# Approximate values from a learned model (not first-principles results)

When TaGeAs (space group No. 129) is calculated with ML-r2SCAN, the CIELAB lightness L* is 75.4.